hexagonal Mo3C2S9 [P-62m]
functional: ML-r²SCAN+rVV10
cell volume per atom: 20.0 Å³ per atom